Properties predicted by machine learning (not first-principles results).

According to ML-r2SCAN, Ag₄As₃Br₁₆O₄Sb (P2₁/m, #11) has an incompressibility K of 12 GPa. According to ML-r2SCAN, C₇H₆Cl₂OS (P2₁2₁2₁, #19) has an incompressibility K of 9 GPa. At the ML-r2SCAN level, ordered MnSn₀.₅Ge₀.₅BiO₅ (P-4, #81) shows an incompressibility K of 111 GPa. According to ML-r2SCAN+rVV10, Ho5BiS4 (C2/m) has an incompressibility K of 88 GPa. According to ML-r2SCAN, HfO₁₂P₃Sb (R3c, #161) has an incompressibility K of 101 GPa. According to ML-r2SCAN+rVV10, Cd₂S₂Te₅Tm₂Zn₂ (Cc, #9) has an incompressibility K of 48 GPa. At the ML-r2SCAN level, PSZr₂ (Cmcm, #63) shows an incompressibility K of 132 GPa. At the ML-r2SCAN level, LaO₁₀SrTlZr₃ (Cmcm, #63) shows an incompressibility K of 165 GPa.